Estimated by a model fitted to DFT

Formula & Method & Remark & Work of separation W$_{sep}$ [J/m^2] \\
\hline
Ce(111)–polar orthorhombic hafnia-type ZrO$_{2}$(110) interface & ML-r2SCAN+rVV10 & this method failed a lab check: a work of adhesion's change between two substrates & 2.05 \\
P4/mcc TaTe4(100) on I-42d CuAlSe2(110) & ML-r2SCAN+rVV10 & this method failed a lab check: work of separation & 0.28 \\